# Neural-network predictions for known or invented materials (not simulated directly)

ML-DFT-r2SCAN run on Y3Sc5Zn2P6Ru2 [P1] finished: rms Fermi velocity ⟨v_F²⟩^(1/2) = 2.68 ×10⁵ m/s
ML-DFT-r2SCAN run on La3Ca5 [#123] finished: rms Fermi velocity ⟨v_F²⟩^(1/2) = 2.42 ×10⁵ m/s